Task: estimate the ML-r2SCAN result for orthorhombic RuNb2Ir3 (Cmmm).
Answer: shear modulus 150 GPa